Machine-learning estimates, not calculations

HfC (100) on top of LaMg (100) / ML-predicted r2SCAN+rVV10 / work of separation 1.79 J/m²
Fm-3m VH2(110) on P4/mmm CoPt(001) / ML-predicted r2SCAN+rVV10 / work of separation 4.01 J/m²
Fm-3m LaTe(100) on P41212 SiO2(001) / ML-predicted r2SCAN+rVV10 (remark: this method failed a lab check: work of separation) / work of separation 1.96 J/m²
Ti3SiC2 (0001) on top of NiS (11-20) / ML-predicted r2SCAN+rVV10 / work of separation 4.03 J/m²
BaS3 (001) on top of KCl (100) / ML-predicted r2SCAN+rVV10 / work of separation 0.17 J/m²
TaRu (110) on top of NbGe2 (0001) / ML-predicted r2SCAN+rVV10 / work of separation 4.13 J/m²
ScB2 (10-11) on top of Al (111) / ML-predicted r2SCAN+rVV10 / work of separation 2.47 J/m²
BaSiO3 (001) on top of Ca4As2O (001) / ML-predicted r2SCAN+rVV10 / work of separation 1.07 J/m²